# Machine-learning estimates for possibly hypothetical materials

ML-r2SCAN meta-GGA predicts that monoclinic UZnCaO5 in C2/c has a frequency of the highest polar LO mode of 770 1/cm. ML-r2SCAN meta-GGA gives Rb<sub>3</sub>B<sub>6</sub>H<sub>12</sub>O<sub>4</sub>Br in P6<sub>3</sub>mc a frequency of the highest polar LO mode of 2869 1/cm. ML-r²SCAN+rVV10 and r²SCAN gives C<sub>18</sub>H<sub>10</sub>F<sub>6</sub> in P-1 a frequency of the highest polar LO mode of 3139 1/cm. ML-r²SCAN+U and HSE06 predicts that LiTmP2O7 in C2/m has a frequency of the highest polar LO mode of 1281 1/cm. ML-r²SCAN+rVV10 and r²SCAN predicts that LaCuSe<sub>2</sub> in P2/m has a frequency of the highest polar LO mode of 219 1/cm. ML-r²SCAN and r²SCAN+rVV10 gives ordered In<sub>0.5</sub>Al<sub>1.5</sub>S<sub>3</sub> in P3<sub>1</sub> a frequency of the highest polar LO mode of 533 1/cm. ML-r²SCAN and HSE06 predicts that Sm<sub>3</sub>Gd<sub>3</sub>Mn<sub>2</sub>Ga<sub>2</sub>S<sub>14</sub> in P6<sub>3</sub> has a frequency of the highest polar LO mode of 397 1/cm. ML-r²SCAN and r²SCAN+rVV10 predicts that Cs6ZnAs2Se in R-3m has a frequency of the highest polar LO mode of 299 1/cm. ML-r2SCAN meta-GGA predicts that Ca<sub>11</sub>Fe<sub>14</sub>O<sub>32</sub> in C2 has a frequency of the highest polar LO mode of 711 1/cm. ML-r2SCAN meta-GGA gives CaBi<sub>2</sub>O<sub>4</sub> in I-42d a frequency of the highest polar LO mode of 588 1/cm. ML-r²SCAN+rVV10 and r²SCAN gives Ca3Be25P12S8O2 in P21/c a frequency of the highest polar LO mode of 796 1/cm. ML-r2SCAN meta-GGA predicts that Sb3CuGeS7 in P63 has a frequency of the highest polar LO mode of 400 1/cm. ML-r²SCAN+U and HSE06 predicts that Sr<sub>6</sub>La<sub>3</sub>FeCo<sub>2</sub>O<sub>15</sub> in C2/c has a frequency of the highest polar LO mode of 673 1/cm. ML-r²SCAN+rVV10 and r²SCAN predicts that KAuGeS<sub>3</sub> in P2<sub>1</sub>/c has a frequency of the highest polar LO mode of 433 1/cm. ML-r²SCAN+U and HSE06 predicts that Ba6Al9GaFe4O27 in C2 has a frequency of the highest polar LO mode of 946 1/cm. ML-r²SCAN and PBEsol+U predicts that Ag2CoSiS4 in I-42m has a frequency of the highest polar LO mode of 524 1/cm. ML-r2SCAN meta-GGA gives KLiO in Cmce a frequency of the highest polar LO mode of 718 1/cm. ML-r²SCAN+U and HSE06 gives Na2Fe2O7 in P-1 a frequency of the highest polar LO mode of 1005 1/cm. ML-r²SCAN+U and HSE06 gives Ba<sub>4</sub>MnGe<sub>3</sub>O<sub>12</sub> in C2 a frequency of the highest polar LO mode of 834 1/cm. ML-r²SCAN and r²SCAN+rVV10 gives Sr2Mg3S5 in P21 a frequency of the highest polar LO mode of 435 1/cm. ML-r2SCAN meta-GGA gives LaRh(CN)<sub>6</sub> in P4/n a frequency of the highest polar LO mode of 2233 1/cm. ML-r²SCAN+rVV10 and r²SCAN predicts that CuGaGeTe<sub>4</sub> in I-4 has a frequency of the highest polar LO mode of 233 1/cm. ML-r²SCAN+rVV10 and HSE06 predicts that MnN2O2 in P21/m has a frequency of the highest polar LO mode of 2409 1/cm. ML-r²SCAN+U and HSE06 predicts that SrLaCoSnO<sub>6</sub> in P1 has a frequency of the highest polar LO mode of 709 1/cm.